According to ML-r²SCAN, Nb3Ir4Ga in I4/mmm has a largest atomic moment of 0.30 μB.
At the ML-r²SCAN level, BaBi(AsO4)2 in P-3 shows an electron mass (along c) of 2.8 m_e.
According to ML-r²SCAN, Mo2FeRu2Cu in P-6m2 has a lead of parallel spins over the best other order of -31 meV per magnetic atom.
At the ML-r²SCAN level, CaZnS2 in P3m1 (calculated at 300 K) shows a frequency below which heat is carried (90%) of 149 cm-1.